Estimates for ideal, clean interfaces

{"formula": "TaC(100) (Fm-3m)/Ba2ZnSb2(010) (Ibam) interface", "xc": "ML-r2SCAN+rVV10", "remark": "this method failed a lab check: work of separation", "work per unit area to separate the interface into two free surfaces [J/m^2]": 0.88}
{"formula": "P63/mmc VP(10-10) on P63/mmc Zn(10-10)", "xc": "ML-r2SCAN+rVV10", "work per unit area to separate the interface into two free surfaces [J/m^2]": 1.69}
{"formula": "Nb3Si2(100) (P4/mbm)/PtTe(0001) (R-3m) interface", "xc": "ML-r2SCAN+rVV10", "work per unit area to separate the interface into two free surfaces [J/m^2]": 2.07}
{"formula": "Zr3AlN(001) (Cmcm)/ZnSe(100) (F-43m) interface", "xc": "ML-r2SCAN+rVV10", "remark": "this method failed a lab check: work of separation", "work per unit area to separate the interface into two free surfaces [J/m^2]": 1.98}
{"formula": "TiSi(210) (Pnma)/Pb(100) (Fm-3m) interface", "xc": "ML-r2SCAN+rVV10", "work per unit area to separate the interface into two free surfaces [J/m^2]": 1.26}
{"formula": "KErS2(0001) (R-3m)/ScAl3C3(0001) (P63/mmc) interface", "xc": "ML-r2SCAN+rVV10", "work per unit area to separate the interface into two free surfaces [J/m^2]": 0.45}
{"formula": "IrGe4(10-11) (P3121)/HfS2(0001) (P-3m1) interface", "xc": "ML-r2SCAN+rVV10", "remark": "this method failed a lab check: work of separation", "work per unit area to separate the interface into two free surfaces [J/m^2]": 0.42}
{"formula": "Fm-3m NiO(100) on I4/mmm SnF4(001)", "xc": "ML-r2SCAN+rVV10", "work per unit area to separate the interface into two free surfaces [J/m^2]": 0.95}
{"formula": "KTbS2(0001) (R-3m)/Cs2P3(001) (Fmmm) interface", "xc": "ML-r2SCAN+rVV10", "work per unit area to separate the interface into two free surfaces [J/m^2]": 0.55}
{"formula": "TaB(010) (Cmcm)/Dy(10-10) (P63/mmc) interface", "xc": "ML-r2SCAN+rVV10", "work per unit area to separate the interface into two free surfaces [J/m^2]": 3.74}
{"formula": "Zr2Si(101) (I4/mcm)/Sr2TiO4(110) (I4/mmm) interface", "xc": "ML-r2SCAN+rVV10", "remark": "this method failed a lab check: work of separation", "work per unit area to separate the interface into two free surfaces [J/m^2]": 1.68}
{"formula": "TaB2(0001) (P6/mmm)/Bi2Se3(0001) (R-3m) interface", "xc": "ML-r2SCAN+rVV10", "remark": "this method failed a lab check: work of separation", "work per unit area to separate the interface into two free surfaces [J/m^2]": 2.57}
{"formula": "Ti3Al(10-10) (P63/mmc)/FeAl3Si2(100) (Pbcn) interface", "xc": "ML-r2SCAN+rVV10", "work per unit area to separate the interface into two free surfaces [J/m^2]": 3.45}
{"formula": "Ta(111) (Im-3m)/PtS2(0001) (P-3m1) interface", "xc": "ML-r2SCAN+rVV10", "remark": "this method failed a lab check: work of separation", "work per unit area to separate the interface into two free surfaces [J/m^2]": 3.52}
{"formula": "LaS(100) (Fm-3m)/YSi2(001) (I41/amd) interface", "xc": "ML-r2SCAN+rVV10", "work per unit area to separate the interface into two free surfaces [J/m^2]": 1.87}
{"formula": "LaTe(100) (Fm-3m)/Ti3AlN(100) (Pm-3m) interface", "xc": "ML-r2SCAN+rVV10", "work per unit area to separate the interface into two free surfaces [J/m^2]": 1.26}
{"formula": "YB2(10-10) (P6/mmm)/Mo(100) (Im-3m) interface", "xc": "ML-r2SCAN+rVV10", "work per unit area to separate the interface into two free surfaces [J/m^2]": 7.11}
{"formula": "La(111)/NaCl(110) (rock salt type)", "xc": "ML-r2SCAN+rVV10", "remark": "this method failed a lab check: a work of adhesion's change between two substrates", "reversible work per unit area to separate the interface into two free surfaces [J/m^2]": 0.71}
{"formula": "Ba2ZnBi2(010) (Ibam)/CsAuCl3(001) (I4/mmm) interface", "xc": "ML-r2SCAN+rVV10", "work per unit area to separate the interface into two free surfaces [J/m^2]": 0.6}
{"formula": "V3Sn(100) (Pm-3n)/RuGe(100) (P213) interface", "xc": "ML-r2SCAN+rVV10", "remark": "this method failed a lab check: work of separation", "work per unit area to separate the interface into two free surfaces [J/m^2]": 4.59}
{"formula": "P4/mmm TiAlN2(001) [rock salt (100)] on Pa-3 RuTe2(100)", "xc": "ML-r2SCAN+rVV10", "remark": "this method failed a lab check: work of separation", "work per unit area to separate the interface into two free surfaces [J/m^2]": 1.62}
{"formula": "K3AuO(110) (Pm-3m)/GeTe(110) (Fm-3m) interface", "xc": "ML-r2SCAN+rVV10", "work per unit area to separate the interface into two free surfaces [J/m^2]": 0.43}
{"formula": "Pnma SrRuO3(010) on I-42d MgGeP2(100)", "xc": "ML-r2SCAN+rVV10", "remark": "this method failed a lab check: work of separation", "work per unit area to separate the interface into two free surfaces [J/m^2]": 2}
{"formula": "Fm-3m Pb(110) on P-3m1 SrMg2N2(0001)", "xc": "ML-r2SCAN+rVV10", "remark": "this method failed a lab check: work of separation", "work per unit area to separate the interface into two free surfaces [J/m^2]": 0.7}
{"formula": "Cr2AlC(0001) (P63/mmc)/TiRe(110) (Pm-3m) interface", "xc": "ML-r2SCAN+rVV10", "work per unit area to separate the interface into two free surfaces [J/m^2]": 5.99}
{"formula": "YbPd(111) (Pm-3m)/Cr2AlC(0001) (P63/mmc) interface", "xc": "ML-r2SCAN+rVV10", "work per unit area to separate the interface into two free surfaces [J/m^2]": 3.45}
{"formula": "I4/mmm Pa(110) on R-3m B6As(01-12)", "xc": "ML-r2SCAN+rVV10", "remark": "this method failed a lab check: work of separation", "work per unit area to separate the interface into two free surfaces [J/m^2]": 3.7}
{"formula": "SrMg(100) (Pm-3m)/BaMg2Sb2(0001) (P-3m1) interface", "xc": "ML-r2SCAN+rVV10", "remark": "this method failed a lab check: work of separation", "work per unit area to separate the interface into two free surfaces [J/m^2]": 1.05}
{"formula": "MgB2(10-11) (P6/mmm)/Sn(110) (I41/amd) interface", "xc": "ML-r2SCAN+rVV10", "work per unit area to separate the interface into two free surfaces [J/m^2]": 1.44}
{"formula": "Pm-3m ScAl3(100) on Pm-3m HfRu(100)", "xc": "ML-r2SCAN+rVV10", "work per unit area to separate the interface into two free surfaces [J/m^2]": 4.78}
{"formula": "NbN(10-11) (P-6m2)/TaSb2(20-1) (C2/m) interface", "xc": "ML-r2SCAN+rVV10", "work per unit area to separate the interface into two free surfaces [J/m^2]": 2.6}
{"formula": "PtIn2(111) (Fm-3m)/Co(111) (Fm-3m) interface", "xc": "ML-r2SCAN+rVV10", "work per unit area to separate the interface into two free surfaces [J/m^2]": 2.08}